Surrogate-model predictions

Fd-3m MgCu2(100) on P6/mmm SrPd5(11-21)
functional: ML-estimated r²SCAN+rVV10
work of separation: 3.41 J/m²

Si(110)/Gd$_{2}$Sn$_{2}$O$_{7}$(110) interface
functional: ML-estimated r²SCAN+rVV10
work of separation: 1.62 J/m²

TiRe(110)/TaNi$_{2}$(110) interface
functional: ML-estimated r²SCAN+rVV10
work of separation: 5.22 J/m²

W(110) bonded to FeB-type HfSi(210)
functional: ML-estimated r²SCAN+rVV10
remark: this method has passed no lab check, and failed one on pairs that react
work of separation: 4.26 J/m²

Ni(111) bonded to Pb-terminated tetragonal perovskite-type PbTiO$_{3}$(100)
functional: ML-estimated r²SCAN+rVV10
remark: this method failed a lab check: a work of adhesion's change between two substrates
work of separation: 1.13 J/m²

Ti(0001)/hexagonal GaN(0001)B interface
functional: ML-estimated r²SCAN+rVV10
remark: this method failed a lab check: work of separation
work of separation: 4.06 J/m²

MgTa$_{2}$O$_{6}$(100)/Na$_{2}$PtO$_{2}$(010) interface
functional: ML-estimated r²SCAN+rVV10
work of separation: 0.85 J/m²

Mo(110) bonded to Fe2P-type Pd$_{2}$Si(0001)
functional: ML-estimated r²SCAN+rVV10
remark: this method has passed no lab check, and failed one on pairs that react
work of separation: 3.87 J/m²

TiN(100)/Ti$_{3}$AlN(100) interface
functional: ML-estimated r²SCAN+rVV10
work of separation: 4.03 J/m²

FeSn(0001)/AlTi$_{4}$N$_{3}$(0001) interface
functional: ML-estimated r²SCAN+rVV10
work of separation: 4.47 J/m²

AuZn(111)/Nb$_{5}$B$_{6}$(010) interface
functional: ML-estimated r²SCAN+rVV10
work of separation: 3.58 J/m²

MgTi$_{2}$O$_{5}$(001)/Ag$_{2}$O(100) interface
functional: ML-estimated r²SCAN+rVV10
work of separation: 1.59 J/m²

MgPd(110)/TmAu(110) interface
functional: ML-estimated r²SCAN+rVV10
work of separation: 2.32 J/m²

ZrMo$_{2}$(110)/LaTaO$_{4}$(100) interface
functional: ML-estimated r²SCAN+rVV10
remark: this method failed a lab check: work of separation
work of separation: 2 J/m²

Cmcm HfSi2(001) on Fm-3m ErAs(100)
functional: ML-estimated r²SCAN+rVV10
work of separation: 1.4 J/m²

Cmcm BaPd(111) on P63/mmc VP(10-10)
functional: ML-estimated r²SCAN+rVV10
work of separation: 1.65 J/m²

Fm-3m ZrN(100) on Fddd RuGa2(111)
functional: ML-estimated r²SCAN+rVV10
remark: this method failed a lab check: work of separation
work of separation: 1.79 J/m²

P42/mnm MgF2(110) on R-3m RbLaO2(0001)
functional: ML-estimated r²SCAN+rVV10
work of separation: 0.25 J/m²

LaZn(100)/MoGe$_{2}$(100) interface
functional: ML-estimated r²SCAN+rVV10
work of separation: 2.94 J/m²

Fm-3m Ca(100) on I41/a CaMoO4(001)
functional: ML-estimated r²SCAN+rVV10
remark: this method failed a lab check: work of separation
work of separation: 1.47 J/m²

Pt$_{2}$Te$_{3}$(0001)/NbAs$_{2}$(20-1) interface
functional: ML-estimated r²SCAN+rVV10
work of separation: 0.68 J/m²

Fd-3m LiZn(110) on P4/nmm Ta2Se(001)
functional: ML-estimated r²SCAN+rVV10
work of separation: 0.77 J/m²

Ti(0001) on Li2SiO3(100) (lithium metasilicate structure)
functional: ML-estimated r²SCAN+rVV10
remark: this method failed a lab check: a work of adhesion's change between two substrates
work of separation: 1 J/m²

TaIr$_{3}$(100)/Li(100) interface
functional: ML-estimated r²SCAN+rVV10
work of separation: 3.35 J/m²